Properties predicted by machine learning (not first-principles results).

ML-HSE06 run on TiTa2O7 [P63/mmc], (11-22) surface, from the bulk band edges finished: ionization energy = 8.56 eV
ML-HSE06 run on ZnSe2 [Pnnm, orthorhombic], (010) slab, from the bulk band edges finished: ionization energy = 5.36 eV